Estimates, from a fitted model

For each compound: ML-estimated fundamental band gap [electron volts]; ML-estimated static dielectric constant; ML-estimated bulk modulus B [GPa]; ML-estimated Young's modulus [GPa]; ML-estimated polycrystalline shear modulus [GPa]
CuCSO0.3N0.7I0.04: 3.32, 5.2, 24.9, 28.7, 10.8
BaMg2As2: 1.55, 14, 44.8, 84, 35.9
Li0.2Ag0.8InS2 (space group Pna2_1, #33): 2.04, 10, 49.8, 45.4, 17.1
LiNd2AgSe4: 1.83, 17, 51, 63, 24.9
Pb0.81Sr0.19S: 1.18, 90, 52, 71, 28.9
Sr3InS4Br: 3.24, 12, 43.5, 58, 23.7
EuGa2Se3.68S0.32: 2.25, 10, 39.4, 54, 21.1
Li3Al3Cd3Sb4S6: 1.86, 11, 47.2, 49.7, 19.2
K1.25Bi7.25Pb3.43Ni0.07Se15: 0.49, 110, 40.4, 47.5, 18.9
In1.64Fe0.36HgSe4: 1.21, 16, 37.0, 41.4, 15.9
Bi4Te2.91O0.09Se3I0.011: 0.26, 110, 41.1, 48.3, 19.1
DyLa2ClO4: 4.99, 17, 87, 109, 41.6
Sr3Ga2Se4O14: 4.73, 9, 54, 72, 28.2
Ga2GePbSe5.9O0.1: 1.99, 17, 32.8, 43.3, 16.4
LaSeDyO2: 3.35, 18, 99, 129, 51
K1.94Cs0.06O: 2.74, 9, 32.4, 34.8, 13.2
RbLaSSe: 3.46, 11, 37.8, 56, 21.7
CaAgSeF: 2.48, 17, 64, 78, 30.8
CsPbBr1.3Cl1.7: 2.66, 25, 18.1, 21.5, 8.2
Na2TiMnO4: 2.49, 15, 109, 143, 57
Cr2CuAgSe4: 0.50, 17, 63, 65, 24.7
MoWS3.84Se0.16: 1.96, 12, 55, 99, 41.5
Mn2Tl1.6B0.4O7: 1.78, 21, 153, 140, 56
In2CuS2.8O0.7: 1.47, 15, 69, 71, 27.1
Ta6MoO12 (space group R-3, #148): 0.07, 26, 200, 236, 92
Rb2SnLi2S4: 3.14, 8, 21.7, 29.2, 11.5
Si0.02Ge0.98S: 1.64, 19, 36.3, 52, 22.0
Mn0.15Fe0.85O1.33: 1.51, 18, 178, 162, 59
P2S2.7O0.3: 2.87, 7.4, 13.0, 22.7, 9.2
Na2AgSb3Se6: 1.19, 48, 32.2, 34.2, 13.5
Al2As3Cl21: 2.99, 4.0, 8.3, 11.9, 4.63
Rb2.4Cs1.6CdSb2Cl12: 3.20, 11, 14.6, 19.2, 7.5